Task: estimate the ML-r2SCAN+U result for orthorhombic V2(O3)(SO4) (No. 31).
Answer: shear modulus G 44.8 GPa